Predictions of a model fitted to DFT for possibly hypothetical materials (not calculations)

With ML-r²SCAN shifted to the HSE06 gap, we obtain for Ba2ThO4 (P4122) an Abbe value of 36.2. With ML-r²SCAN shifted to the HSE06 gap, we obtain for Rb2PtTe3O12 (R-3m) an Abbe value of 21.2. With ML-r²SCAN shifted to the HSE06 gap, we obtain for CaZn4(Se2S4)(Se2S5)2(SeS3)2 (P2/m) an Abbe value of 7.0. Calculations on Ca2FeO3F (P4/nmm) with ML-r²SCAN+U shifted to the HSE06 gap yield an Abbe value of 24.9. With ML-r²SCAN shifted to the HSE06 gap, we obtain for Sr21O6(OH)14Cl16 (R32) an Abbe value of 52.5. Calculations on Zn(NH3)SiO3 (Pna21) with ML-r²SCAN+rVV10 shifted to the HSE06 gap yield an Abbe value of 69. Calculations on Cs2Ag(BF4)F2 (P1) with ML-r²SCAN shifted to the HSE06 gap yield an Abbe value of 80. Calculations on KSr3CoTe3S11 (R-3m) with ML-r²SCAN+rVV10 shifted to the HSE06 gap yield an Abbe value of 6.17.